Surrogate-model predictions

We ran surrogate r²SCAN+rVV10 on a hexagonal Be(0001)/orthorhombic PbBr$_{2}$(001) stack (remark: this method failed a lab check: work of separation) and found that its interfacial work of separation is 0.33 J m⁻².
When a hexagonal Mg(0001)/tetragonal Cu$_{2}$CdSiTe$_{4}$(001) stack is calculated with surrogate r²SCAN+rVV10 (remark: this method failed a lab check: work of separation), the interfacial work of separation is 0.67 J m⁻².
We ran surrogate r²SCAN+rVV10 on Cmc21 MoP2(010) on I4/mmm Sr4As2O(001) (remark: this method failed a lab check: work of separation) and found that its interfacial work of separation is 1.09 J m⁻².
When a cubic Ir$_{3}$Ge$_{7}$(110)/cubic HfW$_{2}$(110) stack is calculated with surrogate r²SCAN+rVV10, the interfacial work of separation is 4.21 J m⁻².
We ran surrogate r²SCAN+rVV10 on a cubic HfIr$_{3}$(110)/cubic CaS(100) stack (remark: this method failed a lab check: work of separation) and found that its interfacial work of separation is 1.61 J m⁻².
We ran surrogate r²SCAN+rVV10 on a cubic Au(111)/cubic YZn(110) stack and found that its interfacial work of separation is 2.97 J m⁻².
When a hexagonal Ti$_{2}$AlC(0001)/cubic NaCl(100) stack is calculated with surrogate r²SCAN+rVV10 (remark: this method failed a lab check: work of separation), the interfacial work of separation is 0.6 J m⁻².
We ran surrogate r²SCAN+rVV10 on P63/mmc Co(10-11) on Pnma Co2Si(001) and found that its interfacial work of separation is 4.24 J m⁻².
We ran surrogate r²SCAN+rVV10 on P-3m1 TiTe2(0001) on Pm-3m NdCd(100) and found that its interfacial work of separation is 1.76 J m⁻².
When a hexagonal SrPd$_{5}$(10-10)/GaSe(0001) (P-6m2) stack is calculated with surrogate r²SCAN+rVV10 (remark: this method failed a lab check: work of separation), the interfacial work of separation is 0.96 J m⁻².
We ran surrogate r²SCAN+rVV10 on a tetragonal TeO$_{2}$(110)/orthorhombic TlF$_{3}$(101) stack and found that its interfacial work of separation is 1 J m⁻².
We ran surrogate r²SCAN+rVV10 on a hexagonal Ru(10-10)/tetragonal Pd$_{4}$Se(100) stack and found that its interfacial work of separation is 4.2 J m⁻².
When a tetragonal Pt$_{2}$Si(112)/cubic NdSe(100) stack is calculated with surrogate r²SCAN+rVV10, the interfacial work of separation is 2.09 J m⁻².
We ran surrogate r²SCAN+rVV10 on a hexagonal WC(10-10)/orthorhombic CoB(001) stack and found that its interfacial work of separation is 4.46 J m⁻².
When a cubic Th(100)/orthorhombic SrIn$_{2}$O$_{4}$(001) stack is calculated with surrogate r²SCAN+rVV10 (remark: this method failed a lab check: work of separation), the interfacial work of separation is 3.16 J m⁻².
When Pm-3m Pd3Sn(111) on Im-3m Na(100) is calculated with surrogate r²SCAN+rVV10, the interfacial work of separation is 1.35 J m⁻².